# Estimates from a network trained on simulations for known or invented materials (not calculations)

At the ML-r²SCAN+rVV10 with HSE06 band edges level, the Fe(110)/matlockite-structured LaOCl(001) interface shows a Schottky barrier to the conduction band of 1.55 eV. At the ML-r²SCAN+rVV10 with HSE06 band edges level, Rh(111) on ZnWO4(010) (wolframite structure) shows a Schottky barrier to the conduction band of 0.81 eV. At the ML-r²SCAN+rVV10 with HSE06 band edges level, the Sn(100)/fluorite-structured PbF2(111) interface shows a Schottky barrier to the conduction band of 2.12 eV. At the ML-r²SCAN+rVV10 with HSE06 band edges level, the Sn(100)/Si3N4(10−10) (β-silicon nitride type) interface shows a Schottky barrier to the conduction band of 3.48 eV. According to ML-r²SCAN+rVV10 with HSE06 band edges, Zn(0001) on YF3(111) (β-YF3 structure) has a Schottky barrier to the conduction band of 4.01 eV. At the ML-r²SCAN+rVV10 with HSE06 band edges level, Sn(100) on LaScO3(010) (orthorhombic perovskite structure) shows a Schottky barrier to the conduction band of 2.76 eV. At the ML-r²SCAN+rVV10 with HSE06 band edges level, the Fe(110)/Si3N4(10−10) (α-silicon nitride type) interface shows a Schottky barrier to the conduction band of 3.71 eV. According to ML-r²SCAN+rVV10 with HSE06 band edges, the Ba(110)/scheelite-structured CaWO4(001) interface has a Schottky barrier to the conduction band of 0.54 eV.